{"compound": "BaZn3Al5", "space_group": "Cmcm, no. 63", "method": "ML-r2SCAN", "Drude plasma energy ħΩ_p [eV]": 3.95}